Approximate values from a learned model for materials that may not exist (not simulated directly).

With ML-DFT-r2SCAN, we obtain for Cu12NbO3Se3Te8 (space group I-42m) an average interband dielectric loss factor ε″ over the 800–2500 nm band of 18.9.